Values estimated by a neural network for known or invented materials (not simulated directly).

Formula; Symmetry; Case; Theory; Remark; Donor level (+/0) above Ev [eV]
Na32Te2Pb3O28; Cm; interstitial O; ML-hybrid DFT (HSE06); further charges may be stable; 0.71
Ti3Ni4Sb4; I-42m; Ni_i; ML-hybrid DFT (HSE06); further charges may be stable; 0.48